Estimates, from a fitted model

ML-estimated rigidity modulus [gigapascals]:
ErGa8Fe4, 63
Hf4InC3, 126
AsN, 44.8
Sc0.98Fe0.02F3 (R-3c), 41.5
Al2SiTeO4, 39.6
CoMgNb, 49.7
Os0.03Te0.97O2, 21.2
Sc3VMo13, 73
ZrNi0.4V1.6, 33.9
PSbCr2O8, 80
TbV0.97As0.03O4, 51
CuCdInO3 (F-43m, cubic), 36.2
CaO2, 56
Ba4TaAlO8 (Cmmm, orthorhombic), 54
Tb3GdAs4, 54
Mn2GeSn, 48.4